# Output of a DFT surrogate for materials that may not exist

- amorphous Si69B16Al11Cu4 oxide: ML-r2SCAN+rVV10 (remark: a learned potential made the glass) material density 2.26 g/cc
- Si0.44Hf0.43Al0.13Ox glass: ML-r2SCAN+rVV10 (remark: a learned potential made the glass) material density 5.31 g/cc